Approximate values: calculated results with some random noise added.

Approximate r2SCAN+rVV10 with HSE06 band edges predicts the band offset CBM(film) − CBM(substrate) for orthorhombic Mg₂SiO₄(010) grown on rhombohedral InGaZnO₄(112̄0) to be about 3.26 eV.
The approximate DFT-r2SCAN metastable ε(+2/+1) − E_v for the N(O)-C(O) complex in ferroelectric orthorhombic HfO₂ is 2.33 eV.
In the approximate DFT-HSE06 description of the O(N)-N(B) complex in h-BN (P6₃/mmc), the ε(0/−1) − E_v is 4.15 eV.
Question: For migration of the Bi(Si)–V(Si) pair in 4H-CSi (+1 charge state, unpaired electrons: 2), what is the highest saddle-point energy for solute jumps in approximate DFT-r2SCAN? Answer: 4.73 eV.
If approximate DFT-r2SCAN is used for C substituting for Ge at the interface between GaAs and the Ge(110) substrate (areal density 0.73 × 10¹⁴ cm⁻²), the resulting segregation energy from bulk Ge is -0.20 eV.
This section concerns a Bi₂Te₃/BiTeCl van der Waals heterostructure, whose band offset CBM(top layer) − CBM(bottom layer) in approximate r2SCAN+rVV10 with HSE06 band edges is about 0.20 eV.
If approximate DFT-r2SCAN is used for C incorporated on the As sublattice at the Al₀.₅Ga₀.₅As-on-GaAs(001) interface (areal density 1.56 × 10¹⁴ cm⁻²), the resulting partition energy E_part (in Al₀.₅Ga₀.₅As − in GaAs) is -0.03 eV.
The approximate DFT-HSE06 data give the E_b for neutral pair from neutral constituents (energy released on pairing) for the V(Zn)-Cl(Se) complex in zinc-blende SeZn (F4̄3m) as 2.69 eV.
This section concerns Sn_Al, Sn_Ga or Sn_In at the In₀.₅Al₀.₅As/In₀.₅Ga₀.₅As(001) interface (areal density 1.44 × 10¹⁴ cm⁻²), whose interface segregation energy with respect to a bulk-like site in In₀.₅Al₀.₅As in approximate DFT-r2SCAN is -0.12 eV.
Checked the approximate r2SCAN+rVV10 with HSE06 band edges hole Schottky barrier for I4/mcm CuAl2(211) on F-43m AlSb(110) (remark: this method failed a lab check: a barrier's change between two metals on one substrate) and got about 1.0 eV.
[approximate DFT-r2SCAN] The vacancy formation energy (VFE) for migration of the Ni(Ag)–V(Ag) pair in fcc Ag is 0.70 eV.
